Approximate values from a learned model for real and hypothetical materials (not simulated directly).

## ZrOs3O8 (Ia-3)
ML-HSE06 results
remark: without LO-TO splitting
highest optical phonon frequency at Γ: 763 1/cm

## Zr-Co-Rh compound Zr2CoRh5 (P4/mmm, #123)
ML-r2SCAN results
bulk modulus B0: 213 GPa

## NaAlSeS (Cc, #9), vacancy-mediated S self-diffusion, ion charge: -2, path: the easiest
ML-r2SCAN+rVV10 on a learned potential's paths results
migration energy ΔEm: 0.78 eV

## BaSrYTaO6 (R3, #146), K substitutional on Sr (KSr), at the allowed chemical potentials that minimize its formation energy
ML-r2SCAN with HSE06 band edges results
remark: further charges may be stable
formation energy (EF = Eg/2): -0.57 eV

## Bi2SnTe4 (bismuth tin telluride) (Cmcm, #63)
ML-r2SCAN+rVV10 results
modulus of rigidity (G): 18.7 GPa

## Zr5Ge3/GaAs(100) interface
ML-r2SCAN results
specific interface energy γi: 0.12 J/m^2

## Ga-W-Re compound GaWRe (Cmcm, #63), (010) surface
ML-r2SCAN results
WF: 4.46 eV

## SbAs2Mg4 (P1, #1)
ML-HSE06 results
estimated band-gap energy: 0.63 eV

## SrRuSeO6 (P312, #149)
ML-HSE06 results
optical dielectric constant: 4.26

## MgAg/Si(100) interface
ML-r2SCAN with HSE06 band edges results
remark: this method failed a lab check
φBn: 0.41 eV

## Sc2Si2O7 (C2/m), (001) surface, from the bulk band edges
ML-HSE06 results
VBM depth below vacuum: 9.29 eV

## Sr2ScGaO5 (Ima2), Zn on Ga's site, in the growth that favours it most
ML-r2SCAN with HSE06 band edges results
remark: further charges may be stable
formation energy (EF = Eg/2): -0.33 eV